Rough figures, taken from calculations and perturbed at random

- monoclinic HfO2, nearest-neighbor pair of a F_i interstitial and Sn at a Hf site: approximate HSE06 (remark: Sn_Hf–F_i can rearrange into a lower defect; the host may rearrange around F_i(0); F_i can rearrange into a lower defect) neutral binding energy -0.32 eV
- θ-Al2O3 (C2/m), Mg_Al substitutional defect with the Mg_Al substitutional defect as its nearest neighbour: approximate HSE06 E_B (neutral) 0.17 eV
- monoclinic ZrO2, O monovacancy and substitutional F on the O site on neighbouring sites: approximate HSE06 binding energy of the -1 complex 0.15 eV
- quartz (SiO2) (P3221), C_O-F_O complex: approximate HSE06 (remark: C_O–F_O(0) has rearranged away from the named sites; C_O–F_O(-1) has rearranged away from the named sites) transition level above valence band (0/-1) 4.36 eV
- beta-Ga2O3 (C2/m), Ge on Ga's site next to interstitial H: approximate HSE06 binding energy (attraction positive) for Ge_Ga(+1) + H_i(+1) + 2 e⁻ → Ge_Ga–H_i(0) 0.37 eV